Calculated results with some random noise added

crystal, symmetry, case, theory, result
zinc-blende ZnSe, -, As interstitial in the +1 charge state, approximate HSE06, diffusion barrier (in all three dimensions) 0.5 eV
4H-SiC, P63mc, C on Si's site next to C on Si's site, approximate HSE06, association energy for C_Si(0) + C_Si(0) + h⁺ → C_Si–C_Si(+1) -0.05 eV